Estimates for ideal, clean interfaces

We ran ML-r2SCAN+rVV10 on P-6m2 MoP(10-11) on Imm2 Cu2SnTe3(010) and found that its work of separation is 1.8 J m⁻².
When the ErMg(111)/CdTe(111)A interface is calculated with ML-r2SCAN+rVV10 (remark: this method failed a lab check: work of separation), the work of separation is 2 J m⁻².
When the BaPd(010)/Hf3Ge2(100) interface is calculated with ML-r2SCAN+rVV10, the work of separation is 1.7 J m⁻².
We ran ML-r2SCAN+rVV10 on the NiAl(110)/BaHI(001) interface (remark: this method failed a lab check: work of separation) and found that its work of separation is 0.3 J m⁻².
We ran ML-r2SCAN+rVV10 on the hexagonal GaN(10-10)/Ca2ZnN2(110) interface and found that its work of separation is 1.3 J m⁻².
We ran ML-r2SCAN+rVV10 on the InF3(11-20)/BaH2(001) interface and found that its work of separation is 1.1 J m⁻².
We ran ML-r2SCAN+rVV10 on the LuS(100)/Nb3S4(10-10) interface and found that its work of separation is 1.4 J m⁻².
We ran ML-r2SCAN+rVV10 on the Al(110)/Ag2BaSnS4(001) interface (remark: this method failed a lab check: work of separation) and found that its work of separation is 0.9 J m⁻².
When the Nb3Al2C(100)/Cs2PtCl6(100) interface is calculated with ML-r2SCAN+rVV10 (remark: this method failed a lab check: work of separation), the work of separation is 0.7 J m⁻².
When the Ag(111)/Ti2C(100) interface is calculated with ML-r2SCAN+rVV10, the work of separation is 2.2 J m⁻².
We ran ML-r2SCAN+rVV10 on the Pd(100)/Mo2N(100) interface and found that its work of separation is 3.8 J m⁻².
We ran ML-r2SCAN+rVV10 on the TbAs(100)/TiC(100) interface and found that its work of separation is 1.2 J m⁻².
When the Mo3Ga(110)/NbAu2(10-11) interface is calculated with ML-r2SCAN+rVV10, the work of separation is 4.1 J m⁻².
When the Cu(111)/LaMg2(110) interface is calculated with ML-r2SCAN+rVV10, the work of separation is 2.4 J m⁻².
We ran ML-r2SCAN+rVV10 on P6/mmm VB2(10-12) on Pnma Ni2Si(001) and found that its work of separation is 4.1 J m⁻².
We ran ML-r2SCAN+rVV10 on the NbSi2(10-11)/RhF3(01-12) interface (remark: this method failed a lab check: work of separation) and found that its work of separation is 2.7 J m⁻².
We ran ML-r2SCAN+rVV10 on I4/mcm Mo2B(101) on Pm-3n Nb3Te(111) and found that its work of separation is 4.8 J m⁻².
When Pm-3m BaNbO3(100) on Pmmn Cu3Al(021) is calculated with ML-r2SCAN+rVV10, the work of separation is 1.8 J m⁻².
When Ccce AuSn4(110) on Fm-3m KBr(100) is calculated with ML-r2SCAN+rVV10 (remark: this method failed a lab check: work of separation), the work of separation is 0.2 J m⁻².
We ran ML-r2SCAN+rVV10 on the TiGe2(001)/BaMg2Sb2(0001) interface (remark: this method failed a lab check: work of separation) and found that its work of separation is 1.5 J m⁻².
When the GdScO3(001)/InGaP2(112) [zincblende (110)] interface is calculated with ML-r2SCAN+rVV10, the work of separation is 1.5 J m⁻².
When the Nb3Ge(110)/InGaSb2(100) [zincblende (110)] interface is calculated with ML-r2SCAN+rVV10 (remark: this method failed a lab check: work of separation), the work of separation is 3 J m⁻².
When I-43d Y2C3(110) on P-4m2 AlInAs2(100) [zincblende (110)] is calculated with ML-r2SCAN+rVV10 (remark: this method failed a lab check: work of separation), the work of separation is 1.9 J m⁻².
We ran ML-r2SCAN+rVV10 on the PdCoO2(0001)/ZrW2(100) interface and found that its work of separation is 5.6 J m⁻².